# Predictions of a model fitted to DFT for known or invented materials (not first-principles results)

Q: What does ML-r2SCAN meta-GGA give for Ga3Sc [Pmmn]?
A: The predicted band-gap energy is 0.0 eV.

Task: estimate the ML-PBEsol + spin-orbit coupling result for GaSc3B [Pm-3m].
Answer: intrinsic resistivity at 300 K 102 μΩ·cm